Estimated by a model fitted to DFT

1. ferroelectric orthorhombic HfO2, Nb on Hf's site next to a vacancy of O: surrogate HSE06 (remark: shallow levels aren't counted) transition level above valence band (+2/+1) 3.59 eV
2. 4H-SiC, nearest-neighbor pair of a Ti_Si substitution and Co at a Si site: estimated HSE06 fixed-charge binding energy for Co_Si(-2) + Ti_Si(0) → Co_Si–Ti_Si(-2) 0.19 eV